Ac2O3 [P-1, No. 2], oxygen vacancy defect (VO)
functional: ML-DD-RSH-CAM
remark: further charges may be stable
(+1/0) charge transition level above the VBM: 4.9 eV

C8H16N4O5 [P2], interstitial C
functional: ML-HSE06
remark: further charges may be stable
(+1/0) charge transition level above the VBM: 2.3 eV

SiIn4Se8 [F-43m, No. 216], selenium-on-indium antisite defect (SeIn)
functional: ML-HSE06
remark: further charges may be stable
(+1/0) charge transition level above the VBM: 0.8 eV

KCd2Zn2As2P [R-3m], P vacancy
functional: ML-DD-RSH-CAM
remark: further charges may be stable
(+1/0) charge transition level above the VBM: 0.7 eV

SbOF [Pnma, No. 62], substitutional bismuth on the oxygen site (BiO)
functional: ML-DD-RSH-CAM
remark: further charges may be stable
(+1/0) charge transition level above the VBM: 2.7 eV

Cs5BiMo4O16 [C2/c, No. 15], substitutional fluorine on the oxygen site (FO)
functional: ML-r²SCAN with HSE06 band edges
remark: further charges may be stable
(+1/0) charge transition level above the VBM: 3.5 eV

SiO2 [P42/mnm, No. 136], substitutional carbon on the oxygen site (CO)
functional: ML-r²SCAN with HSE06 band edges
remark: further charges may be stable
(+1/0) charge transition level above the VBM: 2.2 eV

Na4SiO4 [P-1, No. 2], oxygen vacancy defect (VO)
functional: ML-HSE06
remark: further charges may be stable
(+1/0) charge transition level above the VBM: 2.9 eV

GaBO3 [Pna21, No. 33], substitutional chlorine on the oxygen site (ClO)
functional: ML-HSE06
remark: further charges may be stable
(+1/0) charge transition level above the VBM: 5.4 eV

Ra2NpH18Pt3C12S24 [P21/c, No. 14], sulfur interstitial (S_i)
functional: ML-HSE06
remark: further charges may be stable
(+1/0) charge transition level above the VBM: 0.4 eV

ordered Ba0.5Ca0.5O [Pnma, No. 62], substitutional manganese on the calcium site (MnCa)
functional: ML-HSE06
remark: further charges may be stable
(+1/0) charge transition level above the VBM: 1.9 eV

ordered BeGe0.5Si0.5P2 [I-4, No. 82], silicon-on-beryllium antisite defect (SiBe)
functional: ML-HSE06
remark: further charges may be stable
(+1/0) charge transition level above the VBM: 1.5 eV

SrCa5O6 [C2/m, No. 12], substitutional gadolinium on the strontium site (GdSr)
functional: ML-r²SCAN with HSE06 band edges
remark: further charges may be stable; 4f levels left out
(+1/0) charge transition level above the VBM: 5.2 eV

AgHg2GaS4 [I-42m, No. 121], substitutional nickel on the gallium site (NiGa)
functional: ML-r²SCAN with HSE06 band edges
remark: further charges may be stable
(+1/0) charge transition level above the VBM: 0.4 eV

YSbTe4RuSe [P-1, No. 2], substitutional zirconium on the yttrium site (ZrY)
functional: ML-HSE06
remark: further charges may be stable
(+1/0) charge transition level above the VBM: 0.8 eV

ordered Mg0.25Hg0.25Cd0.5Se [I-42m, No. 121], substitutional lanthanum on the mercury site (LaHg)
functional: ML-HSE06
remark: further charges may be stable
(+1/0) charge transition level above the VBM: 1.6 eV

Na2GeO3 [Cmc21, No. 36], oxygen interstitial (O_i)
functional: ML-HSE06
remark: further charges may be stable
(+1/0) charge transition level above the VBM: 0.9 eV

RbCu2VS4 [Ama2, No. 40], substitutional rhodium on the copper site (Rh_Cu)
functional: ML-r²SCAN with HSE06 band edges
remark: further charges may be stable
(+1/0) charge transition level above the VBM: 0.5 eV

Ag2InBS4 [I-4, No. 82], substitutional magnesium on the silver site (MgAg)
functional: ML-HSE06
remark: further charges may be stable
(+1/0) charge transition level above the VBM: 2.2 eV

Na2AuSb [Cmcm, No. 63], substitutional tellurium on the antimony site (TeSb)
functional: ML-DD-RSH-CAM
remark: further charges may be stable
(+1/0) charge transition level above the VBM: 0.7 eV

BaMgAsF [P4/nmm, No. 129], substitutional scandium on the barium site (ScBa)
functional: ML-r²SCAN with HSE06 band edges
remark: further charges may be stable
(+1/0) charge transition level above the VBM: 1.8 eV

Ga2GeSe [I-42d], Pr on Ga's site
functional: ML-r²SCAN with HSE06 band edges
remark: further charges may be stable; 4f levels left out
(+1/0) charge transition level above the VBM: 0.4 eV

La2AsN [I-42d, No. 122], nitrogen-on-lanthanum antisite defect (NLa)
functional: ML-r²SCAN+rVV10 with HSE06 band edges
remark: further charges may be stable
(+1/0) charge transition level above the VBM: 0.4 eV

Bi6NpO12 [R-3, No. 148], oxygen vacancy defect (VO)
functional: ML-HSE06
remark: further charges may be stable
(+1/0) charge transition level above the VBM: 2.4 eV